Compound, Space group, Case, Method, Remark, Result
Bi(0001)/Ca5P3O12F(0001) junction, -, -, ML-r²SCAN+rVV10, this method failed a lab check, interface separation energy 0.27 J m⁻²
Ag, "Fm-3m, no. 225", dilute limit of Ti doping, ML-DFT-r2SCAN, -, solution enthalpy referenced to the pure solute element 0.60 eV
Ni9Ga2Al, "P4/mmm, no. 123", -, ML-DFT-r2SCAN, -, predicted band gap E_g 0.00 eV
Pm-3m HoTl(111) on P-3m1 La2O3(0001), -, -, ML-r²SCAN+rVV10, this method failed a lab check, interface separation energy 1.47 J m⁻²
Y3PtSi3, "C2/m, no. 12", -, ML-DFT-r2SCAN, -, plasma frequency ω_p 2.39 eV
Sr3Cu9Al2, Immm, -, ML-DFT-r2SCAN, -, formation energy from the elements -0.07 eV per atom
K2BaZnSi2Se5, "R32, no. 155", -, ML-DD-RSH-CAM with spin-orbit coupling, -, predicted band gap E_g 3.24 eV
a-Co57Fe19Nb24, -, -, ML-DFT-r2SCAN, a learned potential made the glass; the modulus is about 15% above a fully relaxed glass's, E 155 GPa
"Ccce AuSn4(001) on P-4m2 InGaAs2(100) [zincblende (110)], fit 2", -, -, ML-r²SCAN+rVV10 with HSE06 band edges, this method failed a lab check, n-type SBH 0.18 eV
C10H19Br2N3, "P21, no. 4", -, ML-r²SCAN+rVV10, -, predicted band gap E_g 4.15 eV
GaP(001) with a ZrNi overlayer, -, -, ML-r²SCAN with HSE06 band edges, this method failed a lab check, n-type SBH 1.02 eV
TlRaO3(0 0 1) surface, "I4/mcm, no. 140", -, ML-DFT-r2SCAN, -, workfunction 4.09 eV
ZnSrS2, "I-42d, no. 122", point defect Zn_S, ML-DD-RSH-CAM, further charges may be stable, (+/0) thermodynamic transition level above the valence band edge 2.64 eV
AuRh15O24, "C2, no. 5", -, ML-DFT-HSE06, -, predicted band gap E_g 0.95 eV
W6Mo5Cr(0 1 -1) surface, "P-1, no. 2", -, ML-DFT-r2SCAN, -, surface energy 3.38 J m⁻²
Ba4VAs3S8, C2, -, ML-r²SCAN+rVV10, -, predicted band gap E_g 0.76 eV
LaMg2(100)/PbTi3O7(001) contact, -, -, ML-r²SCAN+rVV10 with HSE06 band edges, this method failed a lab check, n-type SBH 0.40 eV
PHS2, "Pna21, no. 33", -, ML-r²SCAN+rVV10, -, "average lattice thermal conductivity κ_L at 300 K without isotope scattering (Boltzmann transport equation, r2SCAN) 2.15 W/(m K)"
InGaAs2–a-YO1.29N0.14 interface, -, -, ML-r²SCAN with hybrid band edges, a learned potential made the glass; this method failed a lab check, ΔE_c (barrier for electrons) 2.30 eV
melt-quenched amorphous Li38S18Si11Te33, -, -, ML-r²SCAN+rVV10, a learned potential made the glass, formation energy per atom -0.65 eV per atom
melt-quenched amorphous Al0.82P0.18O1.68, -, -, ML-r²SCAN+rVV10, a learned potential made the glass, E 128 GPa
Y10TaCu2SnSe10, "P-3m1, no. 164", -, ML-PBEsol+SOC, -, electrical resistivity at 300 K 89 μΩ-cm
Ag3Se2, R32, -, ML-DFT-r2SCAN, -, predicted band gap E_g 0.00 eV
O11H9N3, "P-1, no. 2", -, ML-DFT-HSE06, -, predicted band gap E_g 5.13 eV